Surrogate-model predictions

Q: What does surrogate HSE06 give for Sb on Si's site next to interstitial Co in diamond cubic Si [Fd-3m]?
A: The energy gain upon Sb_Si(+1) + Co_i(+1) → Sb_Si–Co_i(+2) is -0.46 eV.